Estimates for ideal, clean interfaces

Calculations on Mo(110)/MoB2(01−12) with ML-r²SCAN+rVV10 (remark: this method has passed no lab check, and failed one on pairs that react) yield a work of separation (WoS) of 4.4 J m-2.
With ML-r²SCAN+rVV10, we obtain for Pnma Sr3SiO(100) on P-3m1 Nd2O3(01-11) a work of interfacial separation of 0.81 J m-2.
With ML-r²SCAN+rVV10, we obtain for HfB2(0001) (P6/mmm) on top of BiCuS2(001) (Pnma) (remark: this method failed a lab check: work of separation) a work of interfacial separation of 3.19 J m-2.
Calculations on Lu(10-10) (P63/mmc) on top of VH2(111) (Fm-3m) with ML-r²SCAN+rVV10 yield a work of interfacial separation of 2.48 J m-2.
Calculations on P63/mmc Lu(10-11) on I41/amd YPO4(100) with ML-r²SCAN+rVV10 (remark: this method failed a lab check: work of separation) yield a work of interfacial separation of 1.59 J m-2.
With ML-r²SCAN+rVV10, we obtain for Cu2SiS3(010) (Cc) on top of HfSe3(10-1) (P21/m) a work of interfacial separation of 0.6 J m-2.
Calculations on Li2PdO2(001) (Immm) on top of Bi2S3(100) (Pnma) with ML-r²SCAN+rVV10 yield a work of interfacial separation of 0.42 J m-2.
Calculations on Ba2Nb5O9(001) (P4/mmm) on top of WC(11-20) (P-6m2) with ML-r²SCAN+rVV10 yield a work of interfacial separation of 2.01 J m-2.
Calculations on P-421c Pd4S(110) on Fm-3m Pt(110) with ML-r²SCAN+rVV10 yield a work of interfacial separation of 3.57 J m-2.
With ML-r²SCAN+rVV10, we obtain for TiAl(110) (P4/mmm) on top of FeSi2(110) (Cmce) (remark: this method failed a lab check: work of separation) a work of interfacial separation of 3.25 J m-2.
Calculations on CuPd(110)/Si-terminated RuSi(111) with ML-r²SCAN+rVV10 (remark: this method has passed no lab check, and failed one on pairs that react) yield a work of separation (WoS) of 3.69 J m-2.
Calculations on YCu5(10-10) (P6/mmm) on top of Li2Se(111) (Fm-3m) with ML-r²SCAN+rVV10 (remark: this method failed a lab check: work of separation) yield a work of interfacial separation of 0.78 J m-2.
With ML-r²SCAN+rVV10, we obtain for P63/mmc Ti2AlN(0001) on P-3m1 PtSe2(0001) a work of interfacial separation of 2.79 J m-2.
With ML-r²SCAN+rVV10, we obtain for Al(110) (Fm-3m) on top of ScS(100) (Fm-3m) a work of interfacial separation of 0.93 J m-2.
Calculations on FePt(100) (P4/mmm) on top of Nb3Au(110) (Pm-3n) with ML-r²SCAN+rVV10 yield a work of interfacial separation of 5.46 J m-2.
Calculations on Cmce CoGe2(111) on F-43m BeTe(110) with ML-r²SCAN+rVV10 (remark: this method failed a lab check: work of separation) yield a work of interfacial separation of 0.72 J m-2.